ML-r²SCAN gives B$_5$CN$_4$ in Immm a K$_0$ of 188 GPa. an ML model of the study of a defect (r2SCAN, against HSE06's band edges, with one trapped carrier's self-interaction removed) predicts that As$_{Se}$ in LiPb$_3$SiSe$_4$Cl$_3$ in P6$_3$ (remark: further charges may be stable) has a ΔH$_f$ of the defect at E$_F$ = E$_{VBM}$ + E$_g$/2 in its most favorable growth limit of 0.7 eV. ML-r²SCAN gives a dilute La impurity in body-centered cubic tantalum a heat of solution with respect to the pure elemental solute of 2.9 eV. ML-r2SCAN+U gives Ra2SiO4 in C2/m (at 300 K) a k$_L$ (no isotope scattering) of 1.2 W/(m·K). ML-r2SCAN+rVV10 with HSE06 band edges predicts that cubic InP(111)B on top of tetragonal AlGaAs$_2$(001) [zincblende (100)] has a valence band lineup (InP measured from AlGaAs$_2$) of -0.1 eV. ML-r2SCAN+rVV10 gives RbAlRuO$_4$ in Pmmn (temperature: 300) a κ$_L$ (avg., isotopically pure, 300 K, r2SCAN-BTE) of 7 W/(m·K). ML-HSE06 + spin-orbit coupling predicts that a GaSb/MgSe$_{0.6875}$Te$_{0.3125}$ heterostructure, coherently strained to (001)-oriented InAs (remark: this method failed a lab check) has a valence band lineup (GaSb measured from MgSe$_{0.6875}$Te$_{0.3125}$) of 1.8 eV. ML-PBEsol predicts that europium(II) tetraborate in Pmn2$_1$ has a predicted electronic band gap of 1.6 eV. ML-r2SCAN+D3 predicts that amorphous Si23Ge5Se72 (remark: a learned potential made the glass) has a ΔE$_{form}$ of -0.3 eV per atom. ML-HSE06 gives amorphous Ge43Si14Sb8Te23Se12 (remark: a learned potential made the glass) a predicted bandgap without tail states of 1.4 eV. ML-r²SCAN predicts that the (01-12) surface of Li3Ga2TlSn in R3m has a γ$_{surf}$ of 0.6 J m⁻². ML-r2SCAN+rVV10 predicts that Bi$_{0.53}$Hf$_{0.33}$Sb$_{0.14}$ glass (remark: a learned potential made the glass) has a modulus of elasticity of 47 GPa. ML-HSE06 predicts that N$_{17}$H$_{16}$OS in P$\bar{1}$ has a predicted electronic band gap of 4.1 eV. ML-r²SCAN predicts that ordered Mg$_{0.5}$Cd$_{0.5}$SnS$_3$O$_{12}$ in R3 has a predicted electronic band gap of 3.8 eV. ML-r2SCAN+rVV10 predicts that Ni(001) on TaSi2(10−11) (C40 structure) (remark: this method failed a lab check) has a work of separation W$_{sep}$ of 4.4 J m⁻². ML-r²SCAN gives BaLa$_4$Cr$_4$TiO$_{15}$ in P1 a m$_e$* of 4 mₑ.